Surrogate-model predictions

When a carbon atom occupying a silicon lattice site next to a magnesium atom occupying a silicon lattice site in beta-Si3N4 is calculated with ML-hybrid DFT (HSE06) (remark: shallow levels aren't counted), the (-1/-2) defect level above the top of the valence band is 1.99 eV. When Lu on Hf's site next to Te on O's site in HfO2 [Pca21] is calculated with ML-estimated hybrid DFT (HSE06) (remark: shallow levels aren't counted), the (+3/+1) defect level above the top of the valence band is 1.42 eV. We ran ML-hybrid DFT (HSE06) on a sulfur atom occupying a fluorine lattice site next to a vacant fluorine site in CaF2 (calcium fluoride) [Fm-3m] (remark: shallow levels aren't counted) and found that its (+5/+4) defect level above the top of the valence band is 0.4 eV. When a boron atom occupying a carbon lattice site next to fluorine at an interstitial site in 4H-SiC is calculated with ML-estimated hybrid DFT (HSE06) (remark: shallow levels aren't counted), the (+2/+1) defect level above the top of the valence band is 0.33 eV.